Properties predicted by machine learning for possibly hypothetical materials (not first-principles results)

Task: estimate the ML-r2SCAN result for SiO$_{2}$/HfO$_{2}$ (amorphous, oxide dipole layer with Sn/Te = 50/50) (remark: a learned potential made the glass; this method failed a lab check; the HfO2 is largely crystalline).
Answer: threshold voltage shift -0.415 V

Task: estimate the ML-r2SCAN result for amorphous SiO2/HfO2 with an oxide layer of 50% Eu and 50% Ti (remark: a learned potential made the glass; this method failed a lab check; the HfO2 is largely crystalline).
Answer: threshold voltage shift -0.224 V

Task: estimate the ML-r2SCAN result for amorphous SiO2/HfO2 with an oxide layer of 75% Sr and 25% Ga (remark: a learned potential made the glass; this method failed a lab check; the HfO2 is largely crystalline).
Answer: threshold voltage shift -0.889 V

Q: What does ML-r2SCAN give for SiO$_{2}$/HfO$_{2}$ (amorphous, oxide dipole layer with Ho/Tb = 75/25) (remark: a learned potential made the glass; this method failed a lab check; the HfO2 is largely crystalline)?
A: The threshold voltage shift is -0.359 V.

Task: estimate the ML-r2SCAN result for SiO$_{2}$/HfO$_{2}$ (amorphous, oxide dipole layer with W/U = 75/25) (remark: a learned potential made the glass; this method failed a lab check; the HfO2 is largely crystalline).
Answer: threshold voltage shift -0.231 V

Task: estimate the ML-r2SCAN result for amorphous SiO2/HfO2 with an oxide layer of 75% Y and 25% Pa (remark: a learned potential made the glass; this method failed a lab check; the HfO2 is largely crystalline).
Answer: threshold voltage shift -0.267 V

Task: estimate the ML-r2SCAN result for SiO$_{2}$/HfO$_{2}$ (amorphous, oxide dipole layer with Bi/Yb = 50/50) (remark: a learned potential made the glass; this method failed a lab check; the HfO2 is largely crystalline).
Answer: threshold voltage shift -0.540 V

Q: What does ML-r2SCAN give for amorphous SiO2/HfO2 with an oxide layer of 75% Bi and 25% Ce (remark: a learned potential made the glass; this method failed a lab check; the HfO2 is largely crystalline)?
A: The threshold voltage shift is -0.640 V.

Q: What does ML-r2SCAN give for (Mg,Lu)O$_{x}$-inserted amorphous SiO$_{2}$/HfO$_{2}$ at a cation dose of 3.6×10¹⁴ cm⁻² (50% Mg, 50% Lu) (remark: a learned potential made the glass; this method failed a lab check; the HfO2 is largely crystalline)?
A: The threshold voltage shift is -0.283 V.

Task: estimate the ML-r2SCAN result for SiO$_{2}$/HfO$_{2}$ (amorphous, oxide dipole layer with W/Ta = 75/25) (remark: a learned potential made the glass; this method failed a lab check; the HfO2 is largely crystalline).
Answer: threshold voltage shift -0.216 V

Q: What does ML-r2SCAN give for amorphous SiO2/HfO2 with an oxide layer of 50% Ta and 50% La (remark: a learned potential made the glass; this method failed a lab check; the HfO2 is largely crystalline)?
A: The threshold voltage shift is -0.364 V.

Task: estimate the ML-r2SCAN result for amorphous SiO2/HfO2 with an oxide layer of 75% Te and 25% Sr (remark: a learned potential made the glass; this method failed a lab check; the HfO2 is largely crystalline).
Answer: threshold voltage shift -0.893 V

Task: estimate the ML-r2SCAN result for SiO$_{2}$/HfO$_{2}$ (amorphous, oxide dipole layer with Y/Na = 75/25) (remark: a learned potential made the glass; this method failed a lab check; the HfO2 is largely crystalline).
Answer: threshold voltage shift -0.820 V

Task: estimate the ML-r2SCAN result for SiO$_{2}$/HfO$_{2}$ (amorphous, oxide dipole layer with Sm/Eu = 75/25) (remark: a learned potential made the glass; this method failed a lab check; the HfO2 is largely crystalline).
Answer: threshold voltage shift -0.481 V

Task: estimate the ML-r2SCAN result for SiO$_{2}$/HfO$_{2}$ (amorphous, oxide dipole layer with Ag/Te = 75/25) (remark: a learned potential made the glass; this method failed a lab check; the HfO2 is largely crystalline).
Answer: threshold voltage shift -0.911 V

Q: What does ML-r2SCAN give for SiO$_{2}$/HfO$_{2}$ (amorphous, oxide dipole layer with Ca/Ho = 75/25) (remark: a learned potential made the glass; this method failed a lab check; the HfO2 is largely crystalline)?
A: The threshold voltage shift is -0.759 V.

Q: What does ML-r2SCAN give for amorphous SiO2/HfO2 with an oxide layer of 75% Li and 25% Sc (remark: a learned potential made the glass; this method failed a lab check; the HfO2 is largely crystalline)?
A: The threshold voltage shift is -0.715 V.

Task: estimate the ML-r2SCAN result for amorphous SiO2/HfO2 with an oxide layer of 50% Mo and 50% Ge (remark: a learned potential made the glass; this method failed a lab check; the HfO2 is largely crystalline).
Answer: threshold voltage shift -0.181 V

Q: What does ML-r2SCAN give for SiO$_{2}$/HfO$_{2}$ (amorphous, oxide dipole layer with Y/Rb = 75/25) (remark: a learned potential made the glass; this method failed a lab check; the HfO2 is largely crystalline)?
A: The threshold voltage shift is -0.868 V.

Task: estimate the ML-r2SCAN result for amorphous SiO2/HfO2 with an oxide layer of 50% Ta and 50% Sn (remark: a learned potential made the glass; this method failed a lab check; the HfO2 is largely crystalline).
Answer: threshold voltage shift -0.164 V

Task: estimate the ML-r2SCAN result for amorphous SiO2/HfO2 with an oxide layer of 50% Be and 50% Y (remark: a learned potential made the glass; this method failed a lab check; the HfO2 is largely crystalline).
Answer: threshold voltage shift -0.192 V

Q: What does ML-r2SCAN give for SiO$_{2}$/HfO$_{2}$ (amorphous, oxide dipole layer with Th/Ti = 75/25) (remark: a learned potential made the glass; this method failed a lab check; the HfO2 is largely crystalline)?
A: The threshold voltage shift is -0.299 V.

Q: What does ML-r2SCAN give for SiO$_{2}$/HfO$_{2}$ (amorphous, oxide dipole layer with Sc/Zr = 50/50) (remark: a learned potential made the glass; this method failed a lab check; the HfO2 is largely crystalline)?
A: The threshold voltage shift is -0.088 V.

Task: estimate the ML-r2SCAN result for amorphous SiO2/HfO2 with an oxide layer of 75% V and 25% Sn (remark: a learned potential made the glass; this method failed a lab check; the HfO2 is largely crystalline).
Answer: threshold voltage shift -0.178 V